Formula	Symmetry	Functional	Remark	Minimum lattice contribution to the thermal conductivity [W/(m·K)]
BiLiKCsO3	#11	ML-r2SCAN	-	0.461
Ac2Ba2O7	#74	ML-r2SCAN	-	0.744
Au2Na4SbAs	#38	ML-r2SCAN	-	0.416
SrMg6Zn2	P4/mmm	ML-r2SCAN	probably metallic, and in good metals electrons carry most of the heat	0.664
Ta3MnSe6	#182	ML-r2SCAN	probably metallic, and in good metals electrons carry most of the heat	0.621
Ir3Pt2Ti2	#12	ML-r2SCAN	probably metallic, and in good metals electrons carry most of the heat	0.97
Zn3RhAs3	#12	ML-r2SCAN	probably metallic, and in good metals electrons carry most of the heat	0.676
In3AgMg4	#123	ML-r2SCAN	probably metallic, and in good metals electrons carry most of the heat	0.497
Ti2CaO4	#131	ML-r2SCAN	probably metallic, and in good metals electrons carry most of the heat	1.73
MgHf4N6	Cmcm	ML-r2SCAN	-	1.32
La7Y3B7Pd3Ru	Amm2	ML-r2SCAN	probably metallic, and in good metals electrons carry most of the heat	0.596
Al2Ir2NiCoTi2	#115	ML-r2SCAN	probably metallic, and in good metals electrons carry most of the heat	1.12